orthorhombic Lu<sub>6</sub>Pd<sub>5</sub>Sn (space group Immm, No. 71)
functional: ML-DFT-r2SCAN
plasma frequency: 4.27 eV